Machine-learning estimates, not calculations

{"formula": "B-terminated YB2(0001)–Pt3Sn(111) interface", "xc": "ML-r²SCAN+rVV10", "remark": "this method has passed no lab check, and failed one on pairs that react", "interfacial work of separation [J m-2]": 4.01}
{"formula": "orthorhombic Ca2SnO4(010) covered by tetragonal WSi2(001)", "xc": "ML-r²SCAN+rVV10", "remark": "this method failed a lab check: work of separation", "interfacial work of separation [J m-2]": 2.67}
{"formula": "hexagonal Nb3S4(11-20) covered by hexagonal YSi2(11-20)", "xc": "ML-r²SCAN+rVV10", "interfacial work of separation [J m-2]": 0.99}
{"formula": "cubic Bi2Sn2O7(110) covered by tetragonal AlInAs2(100) [zincblende (110)]", "xc": "ML-r²SCAN+rVV10", "interfacial work of separation [J m-2]": 1.04}